Approximate values from a learned model for materials that may not exist

Task: estimate the ML-DFT (r2SCAN) result for a tetragonal YPt₂Zn₄(310) slab in No. 136.
Answer: work function Φ 4.0 eV

Task: estimate the ML-HSE06 + spin-orbit coupling result for the interface of In₀.₁₂₅Al₀.₆₈₇₅Ga₀.₁₈₇₅P with Al₀.₈₁₂₅Ga₀.₁₈₇₅As₀.₈₇₅Sb₀.₁₂₅, coherently strained to (110)-oriented GaAs (remark: this method failed a lab check).
Answer: valence band lineup (In₀.₁₂₅Al₀.₆₈₇₅Ga₀.₁₈₇₅P measured from Al₀.₈₁₂₅Ga₀.₁₈₇₅As₀.₈₇₅Sb₀.₁₂₅) -0.6 eV

Q: What does ML-r²SCAN+rVV10 with HSE06 band edges give for NiAl(110)/LiTaO₃(101̄0) (lithium niobate type)?
A: The n-type Schottky barrier height is 1.1 eV.

Task: estimate the ML-DFT (r2SCAN) result for a single Y ↔ La site swap in rhombohedral YLa₂Ni₉ in No. 166 (charge: 0).
Answer: antisite pair formation energy (nearby sites) -0.1 eV

Q: What does ML-DFT (r2SCAN) give for a-MgO–Ta₂O₅ (93.6 mol% MgO, 6.4 mol% Ta₂O₅) (remark: a learned potential made the glass)?
A: The static dielectric constant ε0 is 12.

Q: What does ML-DFT (r2SCAN) give for the ErBi–diamond(111) interface?
A: The areal energy density of the interface is 3.2 J/m^2.

Q: What does ML-DFT (r2SCAN) give for a tetragonal Ta₂MoB₂(100) slab in No. 127?
A: The work function Φ is 4.1 eV.

Task: estimate the ML-r²SCAN+rVV10 result for Sn(100)/PtCoO₂(011̄2) (delafossite type) (remark: this method failed a lab check).
Answer: W_sep 1.6 J/m^2